NiTi4N6 (ML-estimated Young's modulus: 357 gigapascals)
Cu2Ga0.03Ge0.97S3 (ML-estimated Young's modulus: 73 gigapascals)